ML-r2SCAN predicts that Ca4Ti3O10 in I4/mmm (remark: without LO-TO splitting) has a highest zone-center phonon frequency of 783 cm-1.
ML-HSE06 gives C17H12FNO3 in P21 a predicted band gap of 3.65 eV.
ML-r2SCAN gives ZnInAlSe4 in I-4 an electronic permittivity of 6.23.
ML-r²SCAN on a learned potential's paths predicts that zinc vacancy migration in Be2Zn12CdTe15 in I-4m2 (ion charge: 2, path: the easiest) has a migration barrier of 1.20 eV.
ML-r²SCAN with HSE06's shift predicts that amorphous Hf78Si17Sr5 oxide (remark: a learned potential made the glass; this method failed a lab check) has a predicted Tauc gap of 5.65 eV.
ML-r²SCAN+rVV10 predicts that CuAu(101) deposited on HfSiO4(100) (remark: this method failed a lab check) has a work of separation of 0.75 J/m².
an ML model of a dielectric-dependent hybrid with spin–orbit coupling gives the KNb0.5Ta0.5O3/La0.5Bi0.5Al0.25Sc0.75O3 interface, strained to K0.5Ag0.5TaO3 (001) (remark: this method failed a lab check) a hole barrier from the first layer into the second of -0.88 eV.
an ML model of the study of adsorption in HSE06 (starting from r²SCAN+rVV10's structures) predicts that the (0001) surface of LaBi26CrSe18S3 in R-3 has an adsorption energy of O by HSE06 of 1.32 eV.
ML-r2SCAN gives Mo3GaHg5 in Pnma a formation energy of 0.18 eV/atom.
ML-r2SCAN gives Lu3Si5/BAs(110) an interface energy of 0.27 J/m².
ML-r²SCAN with HSE06's shift gives amorphous HfGeBTiOx (Hf:Ge:B:Ti = 39:23:19:19) (remark: a learned potential made the glass; this method failed a lab check) a predicted Tauc gap of 4.46 eV.
ML-r2SCAN predicts that Ba4Zr6ZnB6Pd2 in P4/nmm has a mean linear thermal expansion at 300 K of 10.0 ppm/K.
ML-HSE06 with spin–orbit coupling predicts that the GaAs/InP0.75As0.25 interface, strained to Si (001) (remark: this method failed a lab check) has a hole barrier from the first layer into the second of 0.09 eV.
ML-r²SCAN+rVV10 gives CGeBi2 in P21/c a plasma frequency of 3.62 eV.
an ML model of the study of a defect (r²SCAN, against HSE06's band edges) gives the hydrogen interstitial (H_i) in PtS in P42/m (remark: further charges may be stable) a defect's formation energy in mid-gap, under the growth that favours it of 0.67 eV.
ML-r2SCAN predicts that Os in Mo at 550 K has a free energy of segregation to grain boundaries of -0.91 eV.